Estimates, from a fitted model

# ML-estimated low-frequency dielectric constant; ML-estimated bandgap [eV]; ML-estimated bulk modulus [GPa]; ML-estimated Debye temperature [K]
HgMnO3, 27.1 1.5 163 304
HoO3Y, 17.1 5.8 153 449
B2CoMoO7, 9.1 2.4 90 501
Te0.02Fe0.98GeO3, 9.9 2.5 126 471
GeHo2O7Zn2, 12.8 4.6 148 426
SmAl0.8Fe0.2O3, 20.1 3.1 200 567
GaAg0.94Pr0.06I4O12, 11.4 3.1 38.5 237
Fm-3m CaInNa2O4, 10.6 4.1 96 501
Sr5Ta3.55Nb0.45O15, 34.0 4.3 128 391
KAgGdTaO5, 24.5 3.2 102 318
Ge2NiO7Sr2, 9.1 4.0 94 398
In4O8Sn, 13.0 3.3 175 419
F2Se, 5.6 3.6 16.0 178
O7SbVY2, 24.5 2.2 160 503
Cr2O13Pr5Sb, 19.8 2.5 148 419
ZnAlGeO4(OH), 7.7 5.3 115 529
Be0.6Cd0.4As2, 14.0 1.2 66 310
O3PdRbY, 11.2 1.7 90 376
Ba3MgO9P2, 11.7 6.9 90 404
BiTa0.2As0.8O4, 36.2 3.4 87 306
H4Mg2O6Si, 6.9 6.9 72 642
Te0.92Se0.08F4, 11.6 5.2 18.3 193
Cl6Co2Pd, 5.3 2.5 22.2 190
fluorine, 2.82 6.1 4.01 157